1. dicopper antimonide on top of aluminum nitride (10-10): ML-DFT (r2SCAN) interface energy 2.03 J/m²
2. PdCu3 on top of boron phosphide (110): ML-DFT (r2SCAN) interface energy 1.57 J/m²
3. rhodium dioxide on top of Cd2SeTe(110): ML-DFT (r2SCAN) interface energy -0.30 J/m²
4. ZrZn2 on top of 6H-SiC(0001): ML-DFT (r2SCAN) interface energy 0.99 J/m²
5. HfRh on top of gallium antimonide (110): ML-DFT (r2SCAN) interface energy 0.30 J/m²
6. niobium digermanide on top of aluminum nitride (0001): ML-DFT (r2SCAN) interface energy 2.40 J/m²
7. PdGa on AlGaAs2(110): ML-DFT (r2SCAN) interface energy 1.00 J/m²
8. Zr on BP(110): ML-DFT (r2SCAN) interface energy -1.17 J/m²
9. vanadium disilicide on top of gallium arsenide (110): ML-DFT (r2SCAN) interface energy 1.65 J/m²
10. Ni3Sb on top of zinc telluride (110): ML-DFT (r2SCAN) interface energy 0.84 J/m²
11. Pt2Ga3 on AlN(0001): ML-DFT (r2SCAN) interface energy 1.82 J/m²
12. Pt2Si on 4H-SiC(000-1): ML-DFT (r2SCAN) interface energy 1.35 J/m²
13. Ti2Ga on top of aluminum antimonide (110): ML-DFT (r2SCAN) interface energy 0.82 J/m²
14. YIn3 on top of indium arsenide (110): ML-DFT (r2SCAN) interface energy 0.23 J/m²
15. Sc2Pt on top of zinc oxide (0001): ML-DFT (r2SCAN) interface energy -5.53 J/m²
16. Ca5Au2 on ZnTe(110): ML-DFT (r2SCAN) interface energy -1.93 J/m²
17. ZrOs on top of AlGaN2(0001): ML-DFT (r2SCAN) interface energy 1.55 J/m²
18. Ti3Ir on top of CdZnTe2(110): ML-DFT (r2SCAN) interface energy 0.48 J/m²
19. Mg2Au on top of gallium nitride (0001): ML-DFT (r2SCAN) interface energy 1.09 J/m²
20. indium bismuthide on top of 3C-SiC(001): ML-DFT (r2SCAN) interface energy 1.73 J/m²
21. BeCu on InP(110): ML-DFT (r2SCAN) interface energy 1.17 J/m²
22. PdCu on top of 6H-SiC(000-1): ML-DFT (r2SCAN) interface energy 0.87 J/m²
23. ScNi2Ga on top of Ga2AsSb(110): ML-DFT (r2SCAN) interface energy 0.23 J/m²
24. strontium monogermanide on top of β-Ga2O3(001): ML-DFT (r2SCAN) interface energy -2.04 J/m²